# Values estimated by a neural network

formula	theory	interface energy E$_{int}$ [J/m2]
TiZn$_2$ on 3C-SiC(100)	ML-DFT-r2SCAN	1.7
ScGa$_2$ on ZnS(001)	ML-DFT-r2SCAN	-0.2
TiGa$_3$ on diamond(100)	ML-DFT-r2SCAN	3.7
OsB$_2$ on 3C-SiC(110)	ML-DFT-r2SCAN	2.5